Surrogate-model predictions

ML-estimated HSE06 gives the Ag_Ga-O_P complex in zinc-blende GaP an equilibrium binding energy at the valence band's top of 1.06 eV.